Machine-learning estimates, not calculations

When B on Si's site next to interstitial Ni in 4H-SiC (space group P63mc) is calculated with ML-predicted DFT-HSE06, the E_b (energy cost of separating the pair) for Fermi level in the middle of the gap is 1.06 eV.
When Na on In's site next to Sn on In's site in zinc-blende InP (space group F-43m) is calculated with ML-predicted DFT-HSE06, the E_b (energy cost of separating the pair) for neutral defects is 1.6 eV.
When F on P's site next to interstitial F in zinc-blende GaP (space group F-43m) is calculated with ML-estimated DFT-HSE06, the E_b (energy cost of separating the pair) for neutral defects is 2.64 eV.
We ran estimated DFT-HSE06 on the Fe-Sc pair (FeAl–ScAl) in AlN (aluminum nitride) and found that its E_b (energy cost of separating the pair) for neutral defects is 0.05 eV.
We ran ML-DFT-HSE06 on the Be-Cu pair (Be_{Si}–Cu_{i}) in Si and found that its E_b (energy cost of separating the pair) for neutral defects is 2.17 eV.
When Sc on In's site next to a vacancy of In in bixbyite In2O3 (space group Ia-3) is calculated with ML-estimated DFT-HSE06, the E_b (energy cost of separating the pair) for Sc_{In}^{0} + V_{In}^{+2} -> (Sc_{In}–V_{In})^{+2} is 0.42 eV.
We ran estimated DFT-HSE06 on the Re-H pair (Re_{Si}–H_{i}) in quartz (SiO2) (space group P3_221, trigonal) and found that its E_b (energy cost of separating the pair) for neutral defects is 2.49 eV.
We ran ML-DFT-HSE06 on the Mg-Na pair (MgZr–NaHf) in HfZrO4 (hafnium zirconium oxide) (space group Pc, monoclinic) (an ordered alloy) and found that its E_b (energy cost of separating the pair) for Mg_{Zr}^{0} + Na_{Hf}^{0} -> (Mg_{Zr}–Na_{Hf})^{0} is 1.41 eV.
We ran ML-estimated DFT-HSE06 on the Mn-Mn pair (MnGa–MnGa) in GaN (gallium nitride) and found that its E_b (energy cost of separating the pair) for Mn_{Ga}^{+1} + Mn_{Ga}^{+1} -> (Mn_{Ga}–Mn_{Ga})^{+2} is 0.15 eV.
We ran estimated DFT-HSE06 on the Co-Li pair (Co_{i}–Li_{i}) in anatase TiO2 and found that its E_b (energy cost of separating the pair) for Fermi level in the middle of the gap is -0.18 eV.
We ran surrogate DFT-HSE06 on the La-N pair (La_{Hf}–N_{i}) in monoclinic HfO2 (space group P2_1/c, monoclinic) and found that its E_b (energy cost of separating the pair) for La_{Hf}^{-1} + N_{i}^{0} -> (La_{Hf}–N_{i})^{-1} is 0.46 eV.
We ran ML-estimated DFT-HSE06 on Mg on Sn's site next to interstitial Cl in rutile SnO2 (space group P42/mnm) and found that its E_b (energy cost of separating the pair) for Mg_{Sn}^{0} + Cl_{i}^{+1} -> (Mg_{Sn}–Cl_{i})^{+1} is 1.62 eV.
We ran ML-predicted DFT-HSE06 on the C-Sc pair (CO–ScAl) in corundum (Al2O3) and found that its E_b (energy cost of separating the pair) for Fermi level in the middle of the gap is 0.21 eV.
We ran estimated DFT-HSE06 on Mn on In's site next to S on As's site in CuAu-I ordered InGaAs2 (space group P-4m2) (an ordered alloy) and found that its E_b (energy cost of separating the pair) for Mn_{In}^{-1} + S_{As}^{+1} -> (Mn_{In}–S_{As})^{0} is 0.54 eV.
When Nb on Mo's site next to interstitial Be in 2H-MoS2 (space group P63/mmc) is calculated with surrogate DFT-HSE06, the E_b (energy cost of separating the pair) for neutral defects is 1.66 eV.
When the Na-Sr pair (NaZn–SrGa) in InGaZnO4 (indium gallium zinc oxide) (space group P2/m, monoclinic) (an ordered alloy) is calculated with ML-DFT-HSE06, the E_b (energy cost of separating the pair) for Na_{Zn}^{0} + Sr_{Ga}^{+1} -> (Na_{Zn}–Sr_{Ga})^{+1} is 0.45 eV.